Estimated by a model fitted to DFT

MgO (Fm-3m), C_O-Sr_Mg pair by estimated HSE06 => binding energy of the 0 complex 0.34 eV
4H-SiC, Au_C-Si_C complex by ML-estimated HSE06 => binding energy of the +1 complex 0.76 eV
wurtzite GaN, one C atom in place of a host Ga atom in the first coordination shell of one F atom in place of a host N atom by ML-HSE06 => charge-neutral pair binding energy 2.12 eV
monoclinic HfO2 (P21/c), complex of tungsten on the hafnium site and tungsten in place of one hafnium atom by ML-HSE06 => binding energy (positive if they attract) (W_Hf(+1) + W_Hf(+2) → W_Hf–W_Hf(+3)) -0.14 eV
zinc-blende GaAs (F-43m), Sn substituting for Ga next to interstitial Li by surrogate HSE06 => charge-conserving binding energy for Sn_Ga(+1) + Li_i(+1) + 2 e⁻ → Sn_Ga–Li_i(0) -0.05 eV
beta-Ga2O3 (C2/m), S at a site normally held by O and the P_O substitutional defect side by side by estimated HSE06 => defect-pair binding energy for P_O(+3) + S_O(0) → P_O–S_O(+3) 0.56 eV
zinc-blende SiGe (F-43m), Au-on-Si substitution paired with N on the Ge sublattice at nearest-neighbour distance, an ordered alloy by surrogate HSE06 => binding energy evaluated at the valence band's top 1.03 eV
diamond-cubic Ge (Fd-3m), Br_Ge-Sn_Ge pair by surrogate HSE06 => stabilization energy of the pair in Br_Ge(0) + Sn_Ge(0) → Br_Ge–Sn_Ge(0) 0.28 eV
alpha-Al2O3 (R-3c), first-neighbour pair formed by an extra Be atom between lattice sites and Te substituting for O by ML-HSE06 => complex binding energy, Te_O(+2) + Be_i(+2) → Te_O–Be_i(+4) -0.83 eV
bulk hexagonal BN, Zr atom occupying a B site paired with substitutional Zr on the B sublattice by estimated HSE06 => fixed-charge binding energy for Zr_B(-1) + Zr_B(0) → Zr_B–Zr_B(-1) 1.58 eV
wurtzite AlN (P63mc), nearest-neighbor pair of zinc replacing an aluminum atom and a Re_Al substitution by surrogate HSE06 => binding energy (Fermi level at the conduction band's bottom) -0.38 eV
C (Fd-3m), Au on C's site next to Si on C's site by surrogate HSE06 => E_B (neutral) 1.1 eV